Estimates, from a fitted model

For each compound: ML-estimated thermal conductivity [W/(m K)]; ML-estimated Debye temperature [K]; ML-estimated linear thermal expansion coefficient [10⁻⁶/K]
SnCuPr | 7.8 271 14.2
Ga4BaO7 | 3.52 404 7.0
KFe2Se2 | 1.41 205 25.8
Rh2Ga2Na10O11 | 2.16 436 21.7
H3Sc | 12.3 708 13.7
Na3NbSe4 | 0.87 174 32.5
RuNiSr3O6 | 2.18 368 12.1
CaMgGe4O10 | 3.66 517 7.0